Estimates, from a fitted model

Columns: ML-estimated band gap [eV]; ML-estimated compression modulus [gigapascals]
Ag0.96Cu0.04In5Te8, 0.65 28.3
EuHgSn0.97Ba0.03S4, 2.13 40.6
CdAl4Sb4Se (R3m, No. 160), 1.63 56
WTe0.85Se1.15, 1.20 45.9
Hg9CuK6Ge6O25, 2.64 61
CoAg2O2, 0.95 128
BeLi0.4Ag1.6SnTe4 (I-4, No. 82), 0.69 36.5
Ag3TeBr, 0.79 43.3
Nd3FeO6 (Cmc21), 2.95 139
Cu1.44Ag0.56ZnSnS4, 1.50 66
PdCoMgO4, 1.45 168
Bi3ScPrNa3S9, 1.35 46.2
HoCsGeO4, 5.36 72
Nb5Pb3NO14, 2.89 103
K0.12Co0.88O, 1.67 134
Sn0.4Mn0.6O, 2.21 57
Se0.25S0.75, 2.26 10.5
Na3Sb0.05Bi0.95, 0.19 21.1
La0.1Ce0.9N, 1.03 133
Mo0.96Nb0.04S2, 1.84 54
RbLi2Br3 (Pbcn), 6.81 17.0
AgIn9O14, 3.19 164
Ga1.8Sb0.2Te0.15, 0.81 52
Nb3Mg2La3SrO15, 3.92 131